Q: What does ML-r²SCAN give for ZnBe4S5 [I-4] (temperature: 300)?
A: The direction-averaged phonon thermal conductivity of the isotopically pure crystal at 300 K from the Boltzmann transport equation with r2SCAN is 31.7 W m-1 K-1.

Task: estimate the ML-HSE06 with spin–orbit coupling result for the junction between InAsP (P fraction 0.9375) and InP on a (001) InP substrate (remark: this method failed a lab check).
Answer: band offset CBM(InP) − CBM(InAs₀.₀₆₂₅P₀.₉₃₇₅) 0.03 eV

Task: estimate the ML model of a dielectric-dependent hybrid with spin–orbit coupling result for the junction between LaGaO₃ and CaHf₀.₅Sn₀.₅O₃ on a (001) NdScO₃ substrate (remark: this method failed a lab check).
Answer: band offset CBM(CaHf₀.₅Sn₀.₅O₃) − CBM(LaGaO₃) 0.66 eV

Task: estimate the ML-r2SCAN+rVV10 result for bilayer WSe₂ (remark: this method failed a lab check).
Answer: interfacial work of separation 0.350 J m-2

Task: estimate the ML-r²SCAN result for a-Ni₁₀Ta₉₀ (2.402 g/cc) (remark: a learned potential made the glass).
Answer: total dielectric constant (electronic + ionic) 17.8

Q: What does ML-HSE06, on the structure from r2SCAN+D4 give for SeS [Pnma]?
A: The HSE06 electronic dielectric constant is 5.94.

Q: What does ML-r2SCAN+rVV10 give for Ca3WN4 [I-42m]?
A: The G-modulus is 29.0 GPa.

Q: What does ML-r²SCAN give for FrHS₂O₇ [P-1]?
A: The K_0 is 14.7 GPa.

Q: What does ML-r²SCAN give for Ag2ZrTa [Fm-3m]?
A: The free-carrier plasma frequency is 4.63 eV.

Task: estimate the ML-GGA-PBEsol result for the (201) surface plane of Dy₂Co₃Si₅ [C2/c].
Answer: vacuum work function 4.10 eV

Q: What does ML-r²SCAN give for NaYSe₂ [R-3m]?
A: The static dielectric constant ε_0 is 12.8.

Q: What does ML-HSE06 with spin–orbit coupling give for the junction between ZnSTe (Te fraction 0.5625) and AlGaAs (Al fraction 0.4375) on a (001) Si₀.₀₃Ge₀.₉₇ substrate (remark: this method failed a lab check)?
A: The band offset VBM(ZnS₀.₄₃₇₅Te₀.₅₆₂₅) − VBM(Al₀.₄₃₇₅Ga₀.₅₆₂₅As) is -0.06 eV.